Estimates, from a fitted model

ML-estimated mean atomic volume [Å³ per atom]:
CuPuSrO3 15.74
Ir2ThGe2 18.03
Zn2Ge2U 18.71
Pu3Ni4 17.30
O7Ta2Th 12.71
ThGa6 19.69